# Surrogate-model predictions for possibly hypothetical materials (not first-principles results)

crystal, functional, remark, energy of formation [eV per atom]
"a-Cu29C44H27 (at.%, 2.104 g/cm3)", ML-r²SCAN+rVV10, a learned potential made the glass, 0.30